Calculated results with some random noise added

monoclinic HfO2 in P21/c, Lu_Hf-S_O pair / approximate HSE06 (remark: a level of Lu_Hf–S_O may be missing) / binding energy for all-neutral constituents 2.05 eV
cubic BN, S in place of one N atom beside O in place of one N atom / approximate HSE06 / binding energy for all-neutral constituents 1.86 eV